Machine-learning estimates, not calculations

1. polar orthorhombic HfO2, one Sn atom in place of a host Hf atom and Ti on the Hf sublattice side by side: ML-HSE06 (remark: shallow levels aren't counted) -1/-3 charge-state transition energy above the VBM 4.73 eV